Surrogate-model predictions

With surrogate r2SCAN+rVV10, we obtain for hexagonal Zn(0001)/monoclinic Ta$_2$Te$_3$(20$\bar{1}$) an interface separation energy of 0.5 J m-2.